# Predictions of a model fitted to DFT for materials that may not exist (not first-principles results)

We ran ML-r2SCAN+U on Cd3AsO8 [P63mc] and found that its ρλ along the worst axis is 169 ×10⁻¹⁶ Ω m². We ran ML-r2SCAN+rVV10 with HSE06 band edges on Y substituting for Sn in BeCdSn2As4 [I-4] (remark: further charges may be stable) and found that its Ec − ε(0/−) is 0.82 eV. We ran ML-r2SCAN on Zr3Co2Cu4Au3 [P4/m] and found that its imaginary part of the dielectric constant due to interband transitions at 0.75 eV is 36.8. When Sc2BZn6 [P-3m1] is calculated with ML-r2SCAN, the reflectivity at 650 nm is 60.5 %. We ran ML-r2SCAN+U on SrNi3V2O8(OH)2 [Pna21] and found that its κL,min is 1.41 W/mK. We ran ML-r2SCAN on RbBaYAl6O12 [R3] and found that its electron effective mass in the ab plane is 0.46 m0. When Zn2FeSn3Pd2Ru4 [Pnma] is calculated with ML-r2SCAN, the elastic stiffness C11 is 289 GPa. When Rb3TaPoSe3 [R3m] is calculated with ML-r2SCAN+rVV10, the E(VB) − E(VB−1) is 0.003 eV. We ran ML-r2SCAN on the (001) face of ordered Mg0.8Zn0.2S [I-4] and found that its predicted surface band gap is 3.45 eV. We ran ML-r2SCAN on CaGe2Ga [Pmmn] and found that its cohesion energy is 3.54 eV atom⁻¹. We ran ML-r2SCAN shifted to the HSE06 gap on Cs2Ca3F8 [C2/m] and found that its ideal solar cell efficiency for a 0.5 μm thick absorber with direct absorption only is 0.0 %. When BaRh6PtMn3 [P-6m2] is calculated with ML-r2SCAN, the reflectivity at 450 nm is 57.8 %.